Machine-learning estimates, not calculations

ML-predicted r2SCAN+rVV10 run on GaSb(100)/ScPtSb(100) finished: work of separation = 2 J/m²
ML-predicted r2SCAN+rVV10 run on FeSi(100)/CdZnTe2(001) [zincblende (100)] finished: work of separation = 1.5 J/m²
ML-predicted r2SCAN+rVV10 run on Cu(111)/Si-terminated Mo5Si3(110) interface (remark: this method has passed no lab check, and failed one on pairs that react) finished: work of separation = 3.1 J/m²
ML-predicted r2SCAN+rVV10 run on NiSi2(111)/Ge4As2Te7(0001) (remark: this method failed a lab check: work of separation) finished: work of separation = 0.5 J/m²
ML-predicted r2SCAN+rVV10 run on I4/mcm Zr2Ni(110) on Cmcm Pd3S(001) finished: work of separation = 4.5 J/m²
ML-predicted r2SCAN+rVV10 run on hexagonal BN(0001)/InS(101) finished: work of separation = 0.3 J/m²
ML-predicted r2SCAN+rVV10 run on P63/mmc Cr2AlC(0001) on Pm-3m YB6(111) finished: work of separation = 4.5 J/m²
ML-predicted r2SCAN+rVV10 run on I-42m V3S(110) on I41/amd WB(001) finished: work of separation = 4.2 J/m²